Estimated by a model fitted to DFT

P-3m1 TiSe2(0001) on P42/mnm MgTa2O6(100)
functional: surrogate r2SCAN+rVV10
remark: this method failed a lab check: work of separation
work of separation (WoS): 0.3 J/m2

hexagonal TaB2(10-11) grown on tetragonal MoSi2(001)
functional: surrogate r2SCAN+rVV10
work of separation (WoS): 2.6 J/m2

cubic Cu(110) grown on tetragonal Th2N2Te(103)
functional: surrogate r2SCAN+rVV10
remark: this method failed a lab check: work of separation
work of separation (WoS): 1.6 J/m2

tetragonal TiSb2(110) grown on hexagonal RhTe(10-10)
functional: surrogate r2SCAN+rVV10
work of separation (WoS): 1.5 J/m2

tetragonal Nb5Si3(100) grown on orthorhombic TiGe2(111)
functional: surrogate r2SCAN+rVV10
work of separation (WoS): 3.5 J/m2

P63/mmc Mg(10-11) on I4/mmm ZrAl3(001)
functional: surrogate r2SCAN+rVV10
work of separation (WoS): 1.9 J/m2

monoclinic NbAs2(20-1) grown on hexagonal Ho(10-11)
functional: surrogate r2SCAN+rVV10
work of separation (WoS): 3.3 J/m2

orthorhombic W2C(010) grown on trigonal CaI2(0001)
functional: surrogate r2SCAN+rVV10
remark: this method failed a lab check: work of separation
work of separation (WoS): 0.5 J/m2